# Learned estimates of DFT results (not calculations)

ML-r²SCAN run on Ni55Mo23Hf18P4 glass (at.%) (remark: a learned potential made the glass; the modulus is about 15% above a fully relaxed glass's) finished: elastic modulus = 137 GPa
ML-r²SCAN run on amorphous Ta61Si39 (remark: a learned potential made the glass; the modulus is about 15% above a fully relaxed glass's) finished: elastic modulus = 205 GPa